All values below are estimates from a machine-learned model of what the named method would give, not calculations or measurements. Some random noise has been added.

[estimated r2SCAN+rVV10] The relaxed separation work for Ir(111) on Pt-ended delafossite-type PtCoO2(0001) with O at a coverage of 0.71 ML where the two meet (remark: this method has passed no lab check, and failed one on pairs that react) is about 2.85 J/m2.
Estimated HSE06 puts the binding energy (energy released when two neutral defects form a neutral pair) for SiGe with Cr at an interstitial site sitting right next to the Ga_Ge substitutional defect at 1.7 eV.
Question: For C on the O sublattice directly beside an interstitial Li atom in θ-Al2O3, what is the pair dissociation energy (energy needed to split the neutral pair into isolated neutral defects) in estimated HSE06? Answer: 2.5 eV.
Estimated pair binding strength (energy by which the neutral pair lies below its separate neutral constituents) for a defect pair in silicon with substitutional Te on the Si site next to an extra Zn atom between lattice sites (estimated HSE06): 0.4 eV.
The predicted neutral-state binding energy for hexagonal La2O3 containing a single Si atom replacing O and Se substituting for O as nearest neighbours, using estimated HSE06, is -0.6 eV.
In the estimated r2SCAN description of an interface between ScPd2Ga and Si(001) containing the C_i defect (remark: an idealized interface), the dopant segregation energy is -2.4 eV.
Within estimated HSE06, the binding energy for a defect pair in ZnO (P63mc) with Nb on the Zn sublattice next to Si on the O sublattice (remark: all defects neutral) comes to 2.38 eV.
For the work of separation (relaxed, with the impurity staying on whichever surface gives the lower energy) for the TiN(001)/fluorite-type NiSi2(110) stack with 1.3e15 atoms/cm² of H between the layers (remark: not checked against measurements), the estimated r2SCAN value is 0.16 J/m².
For one Ru atom in an interstitial position located at the Si(111)/CuZn (relaxed from COD 9008814) boundary (remark: an idealized interface), the minimum segregation energy (interface minus semiconductor interior, at the most favourable site) expected from estimated r2SCAN is -1.08 eV.
The estimated r2SCAN+rVV10 functional places the work of separation for the Ni(111)/rutile-type TiO2(101) stack with S impurities at 1.2e15 cm⁻² between the layers (remark: this method failed a lab check: a work of adhesion's change between two substrates) at about 0.1 J/m2.
The entry for the 1NN complex of Au on the Ge sublattice with substitutional Ni on the Ge site in germanium records the estimated HSE06 neutral-pair binding energy as 0.1 eV.
In the estimated HSE06 description of Mo on the W sublattice in the first coordination shell of an adsorbed W atom in monolayer WSe2, the pair stabilization energy (energy saved by combining two neutral defects into a neutral complex) is 1.0 eV.
Method: estimated HSE06; property: binding energy (drop in energy from two distant neutral defects to one neutral pair); structure: substitutional Na and Fe at a site normally held by Ge in adjacent positions in the Ge lattice; value: about 1.3 eV.
For a system consisting of the Hf interstitial bound to a monovacancy with three Sn substituted in its first shell in silicon, the estimated HSE06 trapping energy (energy released when the neutral cluster binds one more neutral interstitial) is 1.88 eV.
With the estimated HSE06 functional, the attachment energy (one extra neutral interstitial joining a neutral cluster, positive if bound) for Si (Fd-3m) containing one Nb atom in an interstitial position attached to a single B3V defect works out to 4.29 eV.
The estimated r2SCAN result for the relaxed adhesion energy (work per area to split the interface, minimized over which surface keeps the impurity) of Ag(001) on MgF2(110) (rutile structure) with 10.1 atoms/nm² of H where the two meet (remark: not checked against measurements) is 0.3 J/m².
As for Ta at an interstitial site held at the vacancy-centred P4V cluster in Si (Fd-3m), the interstitial binding energy (relative to the existing neutral cluster and a distant neutral interstitial, positive if bound) with estimated HSE06 comes out at 2.30 eV.
Checked the estimated r2SCAN+rVV10 interfacial work of separation for the interface between Pt(001) and Hf-ended SrHfO3(010) (orthorhombic perovskite structure) containing an amount of C equivalent to 0.78 ML (remark: this method failed a lab check: a work of adhesion's change between two substrates) and got 1.8 J/m2.
